amorphous germanium-antimony-selenium (10 at.% Ge, 13 at.% Sb and 77 at.% Se) by an ML model of a learned potential => density ρ 4.47 g cm⁻³
amorphous germanium-antimony-tellurium-selenium (19 at.% Ge, 3 at.% Sb, 66 at.% Te and 12 at.% Se) by an ML model of a learned potential => density ρ 5.25 g cm⁻³
amorphous arsenic-selenium (14 at.% As and 86 at.% Se) by an ML model of a learned potential => density ρ 4.13 g cm⁻³
amorphous Sb31Se39Te30 by an ML model of a learned potential => density ρ 5.53 g cm⁻³
amorphous gallium-antimony-selenium (17 at.% Ga, 39 at.% Sb and 44 at.% Se) by an ML model of a learned potential => density ρ 5.36 g cm⁻³
amorphous gallium-antimony-tellurium-selenium (11 at.% Ga, 10 at.% Sb, 12 at.% Te and 67 at.% Se) by an ML model of a learned potential => density ρ 4.81 g cm⁻³
a-Si35.4Mg3.1O36.9N24.6 by an ML model of a learned potential => density ρ 2.65 g cm⁻³
amorphous germanium-arsenic-selenium-sulfur (3 at.% Ge, 10 at.% As, 74 at.% Se and 13 at.% S) by an ML model of a learned potential => density ρ 3.84 g cm⁻³